Approximate values: calculated results with some random noise added.

System: O on N's site in BN (F-43m); functional: approximate DFT-HSE06; metastable transition level below conduction band (+1/0): 0.63 eV.
If approximate HSE06 (Ansatz, on a learned potential's structure, mesh ang: 24) is used for a Σ9(114) grain boundary in W, second form, with Cl in hole 2 and Cl for its roomy atom, the resulting segregation energy per defect is -3.07 eV.
Density functional theory with approximate DFT-r2SCAN puts the binding energy (positive if they attract) (Mg_Hf(-2) + Li_i(+1) → Mg_Hf–Li_i(-1)) for the (Li$_\text{i}$ + Mg$_\text{Hf}$) complex in monoclinic HfO$_{2}$ at about 1.56 eV.
Result for the (V$_\text{In}$ + Be$_\text{In}$) complex in InP (remark: Be_In–v_In(0) can rearrange into a lower defect; the host may rearrange around Be_In–v_In(0); Be_In–v_In can rearrange into a lower defect), approximate DFT-HSE06 level, transition level above valence band (0/-3): about 1.3 eV.
Approximate DFT-r2SCAN lowest energy found relative to the nearest pair (charge 0, 4.52 Å apart) for the (O$_\text{P}$ + Mg$_\text{Ga}$) complex in GaP: 0.97 eV.
Turning to the (V$_\text{O}$ + N$_\text{O}$) complex in rhombohedral perovskite LaAlO$_{3}$, the approximate DFT-r2SCAN lowest energy found relative to the nearest pair (charge +1, 4.93 Å apart) amounts to about 0.39 eV.
Note on the (Zr$_\text{Hf}$ + Zr$_\text{Hf}$) complex in m-HfO$_{2}$: lowest energy found relative to the nearest pair (charge 0, 4.54 Å apart) with approximate DFT-r2SCAN is 0.08 eV.
This section concerns the (La$_\text{Zr}$ + Ca$_\text{Zr}$) complex in monoclinic ZrO$_{2}$, whose lowest energy found relative to the nearest pair (charge -3, 4.56 Å apart) in approximate DFT-r2SCAN is -0.16 eV.
Checked the approximate PBE0 transition level above valence band (+1/0) for the (N$_\text{O}$ + Ge$_\text{Si}$) complex in alpha-quartz SiO$_{2}$ and got 1.8 eV.
With exchange and correlation described by approximate r2SCAN+rVV10 with HSE06 band edges, the hole barrier for I4/mmm Mn2Au(001) on Pcca BiGaO3(001) (remark: this method failed a lab check: a barrier's change between two metals on one substrate) is about 2.02 eV.
For an interstitial copper atom at the interface of In$_{0.5}$Ga$_{0.5}$P grown on (001)-oriented GaAs (areal density 1.56 × 10¹⁴ cm⁻²), the approximate DFT-HSE06 segregation energy (from the interior of In0.5Ga0.5P) is about 0.04 eV.
If approximate r2SCAN+rVV10 with HSE06 band edges is used for a ZnPS$_{3}$/SnSb$_{2}$Te$_{4}$ van der Waals heterostructure, the resulting electron barrier from the lower sheet into the upper is about 1.39 eV.
Within approximate DFT-r2SCAN, the segregation energy (from the interior of Si) for lead occupying germanium or silicon sites at the interface of silicon grown on (001)-oriented Si$_{0.75}$Ge$_{0.25}$ (areal density 0.83 × 10¹⁴ cm⁻²) (remark: the alloy is an ordered stand-in) comes to 0.0 eV.
With approximate DFT-r2SCAN, the top of the highest hop in which the guest moves for Cr migration by the vacancy mechanism in NiSi (Pnma, orthorhombic, on Ni's site, paired with a vacancy of Ni) is 2.1 eV.
Approximate DFT-r2SCAN upper bound on the migration barrier (in all three dimensions) for Br interstitial migration in Ga$_{2}$O$_{3}$ (C2/m, No. 12, β-phase, -1 charge state) (remark: In r2SCAN a form with the displaced host atom further from the guest, or the host further rearranged, lies up to 0.2 eV below the lowest compact form): about 3.03 eV.
With approximate DFT-r2SCAN, the segregation energy (from the interior of InP) for Sb in place of As or P at the interface of In0.5Al0.5As on InP(001) (0.72×10¹⁴ per cm²) is about -0.06 eV.
